Approximate values from a learned model for real and hypothetical materials (not simulated directly):

ML-r2SCAN+rVV10 run on rhombohedral GeTe(11-20)/RbLuO2(0001) interface (remark: this method failed a lab check) finished: work of separation = 0.4 J/m²
ML-r2SCAN+rVV10 run on NbRh3(100)/CuBr(110) interface (remark: this method failed a lab check) finished: work of separation = 2.1 J/m²
ML-r2SCAN+rVV10 run on V3Sn(100)/CuAl(001) interface, lattice match 2 (remark: this method failed a lab check) finished: work of separation = 3.6 J/m²
ML-r2SCAN+rVV10 run on cubic ZnS(110)/ScAlN2(110) [wurtzite (10-10)] interface (remark: this method failed a lab check) finished: work of separation = 1.2 J/m²
ML-r2SCAN+rVV10 run on I4/mcm W2B(001) on Fm-3m TaN(100) (remark: this method failed a lab check) finished: work of separation = 4.4 J/m²
ML-r2SCAN+rVV10 run on Sc2S3(001)/GaP(111)A interface, lattice match 2 (remark: this method failed a lab check) finished: work of separation = 1.3 J/m²
ML-r2SCAN+rVV10 run on NbB(111)/ZnSe(110) interface (remark: this method failed a lab check) finished: work of separation = 1.6 J/m²
ML-r2SCAN+rVV10 run on WS2(0001)/CdGeAs2(101) interface (remark: this method failed a lab check) finished: work of separation = 0.2 J/m²